Q: What does ML-r2SCAN+rVV10 with HSE06 band edges give for ZnGeN2 (100)/RbTmS2 (0001), lattice match 3 (remark: 4f levels left out)?
A: The band offset VBM(ZnGeN2) − VBM(RbTmS2) is -2.18 eV.

Task: estimate the ML-r2SCAN+rVV10 with HSE06 band edges result for TiS3 (001)/LiZnN (110).
Answer: band offset VBM(TiS3) − VBM(LiZnN) -0.31 eV

Task: estimate the ML-r2SCAN+rVV10 with HSE06 band edges result for SiB3 (110)/InI (010).
Answer: band offset VBM(SiB3) − VBM(InI) -0.52 eV

Task: estimate the ML-r2SCAN+rVV10 with HSE06 band edges result for MgGeP2 (001)/InGaO3 (11-20).
Answer: band offset VBM(MgGeP2) − VBM(InGaO3) 2.58 eV

Q: What does ML-r2SCAN+rVV10 with HSE06 band edges give for ZrSe3 (101)/GaAs (110), lattice match 2?
A: The band offset VBM(ZrSe3) − VBM(GaAs) is 0.02 eV.

Q: What does ML-r2SCAN+rVV10 with HSE06 band edges give for cubic C (100)/LiI (100)?
A: The band offset VBM(C) − VBM(LiI) is -0.02 eV.

Task: estimate the ML-r2SCAN+rVV10 with HSE06 band edges result for RbHoS2 (10-14)/tetragonal GeO2 (110) (remark: 4f levels left out).
Answer: band offset VBM(RbHoS2) − VBM(GeO2) 2.42 eV

Q: What does ML-r2SCAN+rVV10 with HSE06 band edges give for Cs2O (0001)/hexagonal GaN (10-10)?
A: The band offset VBM(Cs2O) − VBM(GaN) is 2.34 eV.

Q: What does ML-r2SCAN+rVV10 with HSE06 band edges give for GaAs (110)/LaScO3 (001)?
A: The band offset VBM(GaAs) − VBM(LaScO3) is 3.21 eV.

Task: estimate the ML-r2SCAN+rVV10 with HSE06 band edges result for Rb2Se (110)/Si (100), lattice match 2.
Answer: band offset VBM(Rb2Se) − VBM(Si) -1.57 eV

Q: What does ML-r2SCAN+rVV10 with HSE06 band edges give for Sm2O2S (0001)/Ag3AsS4 (010) (remark: 4f levels left out)?
A: The band offset VBM(Sm2O2S) − VBM(Ag3AsS4) is -0.32 eV.

Q: What does ML-r2SCAN+rVV10 with HSE06 band edges give for MnTiO3 (01-12)/TiO2 (101) (I4_1/amd)?
A: The band offset VBM(MnTiO3) − VBM(TiO2) is 1.54 eV.